Surrogate-model predictions

Compound & Theory & Remark & Work of separation W$_{sep}$ [J/m^2] \\
\hline
hexagonal Tc (0001) on an orthorhombic SrZrO$_3$ (001) substrate & ML-predicted r2SCAN+rVV10 & this method failed a lab check: work of separation & 1.84 \\
tetragonal CaHCl (001) on a pyrite-type RuSe$_2$ (100) substrate & ML-predicted r2SCAN+rVV10 & - & 0.26 \\